None of the values below was calculated or measured; each is a machine-learned estimate of what the named method would yield. Some random noise has been added.

Within the ML-predicted r2SCAN approximation, the segregation energy (minimum dopant energy over interface sites minus its energy within the semiconductor) for the Au_i defect at the interface of Si(001) with an overlayer of TaS2 (relaxed from COD 9007815) (remark: an idealized interface) takes the value about -2.4 eV.
The table lists the ML-predicted r2SCAN segregation energy per atom (most stable interface position minus a position inside the semiconductor) for S on the Si sublattice at the plane of contact between ZrGe2 and SiGe(001) (remark: an idealized interface) as -1.3 eV.
Property: interfacial segregation energy; system: interstitial Zn at the junction of Pt2Si and Si(111) (remark: an idealized interface); ML-predicted r2SCAN value: -1.94 eV.
For Cl at an interstitial site where FeB4 meets SiGe(001) (remark: an idealized interface), we find the ML-predicted r2SCAN dopant segregation energy (best interface site relative to the semiconductor interior, negative if the interface is preferred) to be about -2.52 eV.
The ML-predicted r2SCAN number for the bulk-to-interface segregation energy of Sb on Ge(001) with B at a site normally held by Ge at the interface (remark: an idealized interface) is -0.71 eV.
ML-predicted r2SCAN | As at a site normally held by Ge sitting between the TaNi2 (relaxed from COD 1522278) film and the Ge(111) surface (remark: an idealized interface) | segregation energy (best interface site versus semiconductor bulk, negative values favour pile-up) | -1.4 eV
ML-predicted r2SCAN | a substitutional In atom at the junction of Ir2Si and Si(110) (remark: an idealized interface) | interface segregation energy (referenced to the dopant inside the semiconductor, negative if the best interface site attracts it) | -1.38 eV
Modelling amorphous La0.6Sc0.4O1.5 on SiGe(001) with Sb occupying one Si site at the interface (remark: an idealized interface; a learned potential made the glass) with ML-predicted r2SCAN, one finds that the bulk-to-interface segregation energy is -0.5 eV.
Method: ML-predicted r2SCAN; property: energy of segregation (dopant at the optimal interface site minus dopant in the semiconductor); structure: B on a host lattice site at the interface between Ni2Ga3 and Si(110) (remark: an idealized interface); value: about -0.8 eV.
The ML-predicted r2SCAN result for the interfacial segregation energy of B substituting for Si at the boundary between Si(001) and a film of HfRu (remark: an idealized interface) is -1.0 eV.
With the ML-predicted r2SCAN functional, the minimum segregation energy (interface minus semiconductor interior, at the most favourable site) for the Fe3Si/SiGe(110) heterointerface hosting the Se-on-Si substitution (remark: an idealized interface) works out to -2.7 eV.
The interfacial segregation energy for an interstitial Al atom at the interface between amorphous In0.8Nb0.2O1.7 and Si(001) (remark: an idealized interface; a learned potential made the glass), according to ML-predicted r2SCAN, is -3.16 eV.
ML-predicted r2SCAN puts the interfacial dopant segregation energy for the Cr/Ge(001) interface with Zn substituting for Ge (remark: an idealized interface) at -1.03 eV.
With ML-predicted r2SCAN, the interfacial segregation energy for the Na interstitial at the buried interface of amorphous Zr0.9Al0.1O1.95-covered Si(001) (remark: an idealized interface; a learned potential made the glass) is -3.16 eV.
According to ML-predicted r2SCAN, the solute segregation energy (energy with the dopant at its preferred interface site less that with it in the semiconductor) for the Ti5Ge3/Ge(001) interface with substitutional In (remark: an idealized interface) equals about -0.8 eV.
Method: ML-predicted r2SCAN; property: interfacial dopant segregation energy; structure: an extra Al atom between lattice sites at the interface that Si(110) forms with In (remark: an idealized interface); value: -2.6 eV.
The table lists the ML-predicted r2SCAN interfacial segregation energy (energy at the preferred interface site, taking the semiconductor interior as zero) for one Bi atom in place of a host Ge atom placed at the NbPtSi-on-Ge(001) interface (remark: an idealized interface) as about -1.7 eV.
